Estimates from a network trained on simulations for known or invented materials (not first-principles results).

Q: What does ML-r2SCAN with hybrid band edges give for the a-Zr0.6Si0.4O2/InP insulator-semiconductor interface (remark: a learned potential made the glass; this method failed a lab check)?
A: The electron barrier is 2.82 eV.

Task: estimate the ML-r2SCAN with hybrid band edges result for amorphous SmBO3 on GaN (remark: a learned potential made the glass; this method failed a lab check; 4f levels left out).
Answer: electron barrier 2.58 eV

Task: estimate the ML-r2SCAN with hybrid band edges result for amorphous Al0.6Ta0.4O1.9 on monolayer WSe2 (remark: a learned potential made the glass; this method failed a lab check).
Answer: electron barrier 0.87 eV

Task: estimate the ML-r2SCAN with hybrid band edges result for amorphous Y0.8Nb0.2O1.7 on GaN (remark: a learned potential made the glass; this method failed a lab check).
Answer: electron barrier 1.27 eV

Task: estimate the ML-r2SCAN with hybrid band edges result for the a-Lu0.9Al0.1O1.5/monolayer MoTe2 insulator-semiconductor interface (remark: a learned potential made the glass; this method failed a lab check).
Answer: electron barrier 2.57 eV

Task: estimate the ML-r2SCAN with hybrid band edges result for the a-Y0.7Mg0.3O1.35/GaN insulator-semiconductor interface (remark: a learned potential made the glass; this method failed a lab check).
Answer: electron barrier 1.32 eV

Q: What does ML-r2SCAN with hybrid band edges give for the a-B0.8Y0.2O1.5/4H-SiC insulator-semiconductor interface (remark: a learned potential made the glass; this method failed a lab check)?
A: The electron barrier is 2.48 eV.

Task: estimate the ML-r2SCAN with hybrid band edges result for the a-CaHfO3/InGaSb2 insulator-semiconductor interface (remark: a learned potential made the glass; this method failed a lab check).
Answer: electron barrier 3.01 eV